Surrogate-model predictions for real and hypothetical materials (not calculations):

GaSc<sub>2</sub>AlO<sub>6</sub> (No. 146), temp. 300 K by ML-r²SCAN+U → isotopically pure lattice thermal conductivity 9.2 W/(m·K)
Cd(OH)<sub>2</sub> (No. 19), temp. 300 K by ML-r²SCAN → isotopically pure lattice thermal conductivity 4.6 W/(m·K)
Li<sub>2</sub>Ag<sub>4</sub>SbAsS<sub>8</sub> (No. 33), temp. 300 K by ML-r²SCAN → isotopically pure lattice thermal conductivity 0.45 W/(m·K)
BeMoSiO<sub>6</sub> (No. 1), temperature: 300 by ML-r²SCAN → average lattice thermal conductivity κ<sub>L</sub> at 300 K without isotope scattering (Boltzmann transport equation, r2SCAN) 5.2 W/(m·K)
CuBe<sub>4</sub>N<sub>3</sub> (No. 166), temp. 300 K by ML-r²SCAN → isotopically pure lattice thermal conductivity 31.7 W/(m·K)
Al<sub>8</sub>In<sub>4</sub>Si<sub>2</sub>GeAs<sub>6</sub>Se<sub>3</sub> (No. 1), temperature: 300 by ML-r²SCAN → average lattice thermal conductivity κ<sub>L</sub> at 300 K without isotope scattering (Boltzmann transport equation, r2SCAN) 11.6 W/(m·K)
AlNbO<sub>4</sub> (No. 139) by ML-r²SCAN → average lattice thermal conductivity κ<sub>L</sub> at 300 K without isotope scattering (Boltzmann transport equation, r2SCAN) 14.4 W/(m·K)
Mg3BeNi3PdWO12 (P21/c), at 300 K by ML-r²SCAN+U → isotopically pure lattice thermal conductivity 8.5 W/(m·K)